Output of a DFT surrogate for possibly hypothetical materials (not simulated directly):

1. Rb2Se5 (P2_12_12_1): ML-r2SCAN+rVV10 hole mass 2.8 m_e
2. CsMo3HSF24 (I4mm): ML-r2SCAN+rVV10 hole mass 31 m_e
3. Ag2BaS4Ti (I222): ML-r2SCAN meta-GGA hole mass 0.4 m_e
4. CoMg5O6 (C2/m): ML-r2SCAN+U hole mass 9 m_e
5. Ag3O4Ta (Pmn2_1): ML-r2SCAN meta-GGA hole mass 2.5 m_e
6. AgCl2Li (I-42d), carriers: holes: ML-HSE06 with spin-orbit coupling where it matters, averaged at 300 K mean hole mass in HSE06 2.9 mₑ
7. BrHOPb (C2/m): ML-r2SCAN meta-GGA hole mass 1.2 m_e
8. Ac2C2N4O (C2/c): ML-r2SCAN meta-GGA hole mass 1.9 m_e